Estimates, from a fitted model

# ML-estimated highest phonon frequency [meV]; ML-estimated volume per atom [Å³ per atom]; ML-estimated formation enthalpy [eV atom⁻¹]
TiC2 (titanium dicarbide), 120 9.55 -0.37
SrCaSi2O6, 130 12.91 -3.4
PdSe2I, 31 25.8 -0.20
RbK3(RuO3)2, 89 17.00 -1.5
As2SI2O11, 130 14.89 -1.0
Ti0.22Fe2.78O4, 84 10.41 -1.8
RbAuSi2, 66 27.7 -0.12
CaW3O10, 130 13.52 -2.4